Machine-learning estimates, not calculations

Within ML-predicted r²SCAN+rVV10, rock-salt KF (100) grown on zinc-blende BeTe (100) is found to have a work of separation of 0.23 J/m².

Within ML-predicted r²SCAN+rVV10, R-3m UO2F2(0001) on C2/m AlNbO4(001) is found to have a work of separation of 0.29 J/m².

Within ML-predicted r²SCAN+rVV10, Fm-3m NbC(100) on P63/mmc GaS(0001) (remark: this method failed a lab check: work of separation) is found to have a work of separation of 0.61 J/m².

Within ML-predicted r²SCAN+rVV10, Fm-3m Co(110) on Pnma Sr3GeO(100) (remark: this method failed a lab check: work of separation) is found to have a work of separation of 1.57 J/m².